Predictions of a model fitted to DFT for materials that may not exist.

We ran ML-r2SCAN with HSE06 band edges on CaSi on β-Ga2O3(001) (remark: this method failed a lab check) and found that its electron barrier is -0.2 eV.